# Values estimated by a neural network for known or invented materials

Compound; Method; Remark; Mass per unit volume [g/cm3]
amorphous Co58Zr15Ta27; ML-DFT-r2SCAN; a learned potential made the glass; 11.25
Sb0.46Te0.25Ge0.2Sn0.09 glass; ML-r2SCAN+rVV10; a learned potential made the glass; 5.97
glassy Fe0.59B0.17Nb0.14Mo0.1; ML-DFT-r2SCAN; a learned potential made the glass; 7.91
amorphous Al69Y20N11 oxide; ML-r2SCAN+rVV10; a learned potential made the glass; 3.78